# Surrogate-model predictions for real and hypothetical materials (not calculations)

Cl₅Np₂O₂ (Cmmm, orthorhombic), (1 1 1)-oriented surface by ML-r²SCAN+rVV10 => work function 6.47 eV
Ba(110) on MoSi-ended Mo3Si(001) (A15 structure) by ML-r²SCAN+rVV10 (remark: this method failed a lab check) => work of separation 1.99 J/m²
AlSc3O6 (Ia-3), interstitial Sc by ML-HSE06 (remark: further charges may be stable) => transition level above valence band (+1/0) 4.97 eV
amorphous C63H15La17O5 at 2.348 g/cm³ by ML-r²SCAN+rVV10 (remark: a learned potential made the glass) => Young's modulus 151 GPa
As₂F₃H₈SbTe (P3m1, trigonal) by ML-optB86b-vdW => formation energy -0.62 eV/atom
La8CeHf3N4 (P-421m) by ML-r²SCAN+rVV10 => plasma frequency 2.14 eV
GaN(0001) contacted by Ti₃Pt₅ by ML-r2SCAN => interface energy 1.45 J/m²
As2Se5 (C2/m), (20-1) surface, from the bulk band edges by ML-HSE06 => ionization potential 5.41 eV
Cu₄GaTe₉V₂ (R3m, rhombohedral) by ML-r²SCAN+rVV10 (remark: without LO-TO splitting) => highest zone-center phonon 286 cm-1
Mg2InAg15Au15 (R-3m) by ML-PBEsol => predicted band gap 0.00 eV
film of cubic LiI(100) on rhombohedral GeTe(112̄0) by ML-r²SCAN+rVV10 with HSE06 band edges => valence offset (film less substrate) -1.56 eV
Ba₁₀Bi₁₀Pd₄Rh₅ (I4/mmm, tetragonal), (1 0 0)-oriented surface by ML-r²SCAN+rVV10 => work function 3.26 eV